# ML estimates for possibly hypothetical materials

With ML-DFT (PBEsol), we obtain for cubic HfCa(110) in Pm-3m a surface energy of 0.84 J/m². Calculations on triclinic LiNd2Tl2H8BrO8 in P-1 with ML-hybrid DFT (HSE06) (remark: 4f levels left out) yield a predicted band gap of 4.66 eV. With ML-r2SCAN+rVV10, we obtain for LaInO3(100) with a Ge(110) overlayer (remark: this method failed a lab check) a work of separation of 1.61 J/m². Calculations on a-HfO2 with a crystalline Nb3HfC4 metal gate with ML-DFT (r2SCAN) (remark: a learned potential made the glass) yield a unrelaxed work of separation of 1.76 J/m². With ML-hybrid DFT (HSE06), we obtain for tetragonal NbFeO4(112) in I4_1/amd (from the bulk band edges) an ionization potential of 8.47 eV. Calculations on Nb on Zr's site in ZrO2 in P21/c with ML-PBE0 (remark: further charges may be stable) yield a transition level above valence band (+1/0) of 3.93 eV. With ML-r2SCAN+rVV10 with HSE06 band edges, we obtain for Zr(0001)/scheelite-type LiYF4(101) an electron barrier of 3.09 eV. Calculations on orthorhombic LiSO3 in C222_1 with ML-DFT (r2SCAN) (remark: without LO-TO splitting) yield a top optical phonon of 1273 cm⁻¹. With ML-DFT (r2SCAN), we obtain for Ba3Sr3Mg4In3Pd3 in Imm2 an energy of formation of -0.45 eV per atom. Calculations on Pu and Ba on each other's sites in Ba2PuO2(AsO4)2 in P21/c (charge: 0) with ML-r2SCAN+U yield an energy to exchange two nearby atoms of 3.27 eV. Calculations on K2MgH4(001) with a LiZnN(110) overlayer with ML-r2SCAN+rVV10 (remark: this method failed a lab check) yield a work of separation of 0.73 J/m². With ML-DFT (r2SCAN), we obtain for orthorhombic SrTh2NpN5 in Immm a hole mass of 2.46 m_e. Calculations on Mg(0001)/GeO2(100) (rutile type) with ML-r2SCAN+rVV10 (remark: this method failed a lab check) yield a work of separation of 2.68 J/m². With ML-hybrid DFT (HSE06), we obtain for PrAl22O34 in P1 an electronic permittivity of 3.19. Calculations on a-HfO2 with a crystalline TaZrN2 metal gate with ML-DFT (r2SCAN) (remark: a learned potential made the glass; this method failed a lab check) yield an effective work function of 4.29 eV. Calculations on orthorhombic Sr2ZrGeO6(210) in Pnma with ML-DFT (r2SCAN) yield a surface energy of 1.27 J/m². Calculations on tetragonal Ir3InGe2(100) in P4/mmm with ML-DFT (r2SCAN) yield a work function of 4.60 eV. With ML-HSE06 + spin-orbit coupling, we obtain for InP/In0.75Al0.125Ga0.125As0.0625P0.9375 on GaAs(001) (remark: this method failed a lab check) an electron barrier from the first layer into the second of 0.20 eV. Calculations on orthorhombic Sc3MnC4 in Immm with ML-DFT (r2SCAN) yield a predicted band gap of 0.00 eV. With ML-r2SCAN+rVV10, we obtain for monoclinic ZnCo4Te3(10-1) in P2/c a work function of 4.45 eV. Calculations on PoO2 in Ima2 with ML-DFT (r2SCAN) yield an energy of formation of -0.96 eV per atom. Calculations on Li6TaNbTe8 in P1 with ML-hybrid DFT (HSE06) yield a predicted band gap of 1.52 eV. Calculations on YbPtGe in Pnma with ML-hybrid DFT (HSE06) yield a predicted band gap of 0.00 eV. Calculations on Tl(0001)/B-type pentoxide-type Ta2O5(111) with ML-r2SCAN+rVV10 with HSE06 band edges yield an electron barrier of 0.78 eV.